Machine-learning estimates for real and hypothetical materials (not simulated directly)

trigonal InSnAsO (P3m1, no. 156); ML-r2SCAN and r2SCAN+rVV10; n_max − n_min: 0.45
monoclinic RbC₂AsH₆Se₂ (C2/c, no. 15); ML-r²SCAN; n_max − n_min: 0.24
monoclinic KNd₂NbO₆ (C2/m, no. 12); ML-HSE; n_max − n_min: 0.04
trigonal BaY₄Ti₄O₁₅ (P3c1, no. 158); ML-HSE06, of the electrons alone, at long wavelengths; n_max − n_min: 0.09
CsYHfSnO6 (C2/m); ML-r2SCAN0, of the electrons alone, at long wavelengths; n_max − n_min: 0.15
tetragonal NdMnAsO (P4/nmm, no. 129); ML-HSE; n_max − n_min: 0.45
Fr2Ga2As2O (C2/m); ML-HSE; n_max − n_min: 0.54
tetragonal SrAl₂Te₄ (I4̄, no. 82); ML-HSEsol, of the electrons alone, at long wavelengths; n_max − n_min: 0.15
cubic SrCa₇In₁₆O₃₂ (P4̄3m, no. 215); ML-r²SCAN; n_max − n_min: 0.00
monoclinic Ra₆Ni₄Pd₂Pb₃O₁₈ (C2/c, no. 15); ML-r²SCAN; n_max − n_min: 0.13
monoclinic LaLu₃Sc₄O₁₂ (C2/m, no. 12); ML-HSE; n_max − n_min: 0.04
monoclinic Ba₃PdAl₁₀O₂₀ (C2/m, no. 12); ML-HSE; n_max − n_min: 0.06
Y2Os2O7 (Fd-3m); ML-r²SCAN; n_max − n_min: 0.00
LaAu(CO3)2 (C2/c); ML-HSE; n_max − n_min: 0.17
monoclinic RaSeO₃ (P2₁/m, no. 11); ML-r²SCAN; n_max − n_min: 0.11
hexagonal chromium(VI) sulfide (CrS₃) (P6₃/m, no. 176); ML-HSE; n_max − n_min: 0.93
triclinic Ca₂Fe(AsO₄)₂ (P1̄, no. 2); ML-r2SCAN+U and HSE06; n_max − n_min: 0.04
rhombohedral CdSb₂Te₄ (R3m, no. 160); ML-HSE; n_max − n_min: 0.92
tetragonal In₃MoN₅ (I4/mcm, no. 140); ML-HSE; n_max − n_min: 0.10
Ce2Mo3O12 (P-421m); ML-r2SCAN0, of the electrons alone, at long wavelengths; n_max − n_min: 0.03
tetragonal LiMgNiFeO₄ (I4̄m2, no. 119); ML-HSE; n_max − n_min: 0.04
trigonal Ba₆PtRu₂O₁₂Br₂ (P3̄m1, no. 164); ML-HSE; n_max − n_min: 0.05
triclinic MnScF₆ (P1̄, no. 2); ML-r2SCAN and HSE06; n_max − n_min: 0.05
Bi2P2O7F2 (P-1); ML-r2SCAN, of the electrons alone, at long wavelengths; n_max − n_min: 0.07
rhombohedral SrCa₃ScAgSe₆ (R3m, no. 160); ML-r2SCAN and r2SCAN+rVV10; n_max − n_min: 0.06
trigonal BaAsSbO₆ (P3̄1c, no. 163); ML-HSE; n_max − n_min: 0.12
barite-type caesium perchlorate; ML-r²SCAN; n_max − n_min: 0.00
Y6ZnSi2S14 (P3); ML-r²SCAN; n_max − n_min: 0.01
orthorhombic Na₅CrBr₈ (Cmmm, no. 65); ML-r2SCAN+U and HSE06; n_max − n_min: 0.02
Bi3InO6 (P21/c); ML-r2SCAN, of the electrons alone, at long wavelengths; n_max − n_min: 0.06
trigonal Mg₁₆SiNiAg₂Se₄S₁₆ (P3m1, no. 156); ML-r²SCAN; n_max − n_min: 0.04